Surrogate-model predictions

Within ML-predicted HSE06, Ta on Hf's site next to interstitial Be in o-HfO2 in Pca21 is found to have a binding energy (Fermi level at the conduction band's bottom) of -0.13 eV. Within surrogate HSE06, Zn on the Ce sublattice and Al substituting for Ce side by side in fluorite CeO2 is found to have a complex binding energy with E_F at mid-gap of 0.24 eV.